Surrogate-model predictions

When the phosphorus–carbon complex (P$_\text{Hf}$–C$_\text{i}$) in zircon-type hafnium silicate is calculated with surrogate HSE06, the pair binding energy for (P$_\text{Hf}$-C$_\text{i}$)[5+] from P$_\text{Hf}$[+] + C$_\text{i}$[4+] (> 0 is attractive) is 0.02 eV.
When O on N's site next to Y on B's site in h-BN in P63/mmc is calculated with surrogate HSE06 (remark: shallow levels aren't counted), the (+/0) donor level above the valence band is 3.75 eV.
When the indium–zirconium complex (In$_\text{Ga}$–Zr$_\text{Ga}$) in GaN (gallium nitride) is calculated with surrogate HSE06, the pair binding energy for neutral pair from neutral constituents (> 0 is attractive) is 0.02 eV.
When the arsenic–fluorine complex (As$_\text{Zn}$–F$_\text{O}$) in ZnO (zinc oxide) is calculated with ML-estimated HSE06 (remark: shallow levels aren't counted), the (4+/2+) transition level above the valence band is 0.66 eV.
We ran surrogate HSE06 on the arsenic–tin complex (As$_\text{O}$–Sn$_\text{In}$) in InGaZnO$_4$ (IGZO) in P2/m (an ordered alloy) and found that its pair binding energy for (As$_\text{O}$-Sn$_\text{In}$)[0] from As$_\text{O}$[-] + Sn$_\text{In}$[+] (> 0 is attractive) is 0.55 eV.
When Pd migration by the interstitial mechanism in ZrO2 in P42/nmc (tetragonal, charge +2) is calculated with ML-r2SCAN, the migration barrier is 2.21 eV.
When the titanium–oxygen complex (Ti$_\text{C}$–O$_\text{i}$) in 3C-silicon carbide in F-43m is calculated with estimated HSE06 (remark: shallow levels aren't counted), the (2+/+) double donor level above the valence band is 0.87 eV.
We ran ML-HSE06 on the germanium–vacancy complex (Ge$_\text{Ga}$–Vac$_\text{Ga}$) in GaAs (gallium arsenide) and found that its pair binding energy for n-type limit, E$_F$ = E$_c$ (> 0 is attractive) is 0.92 eV.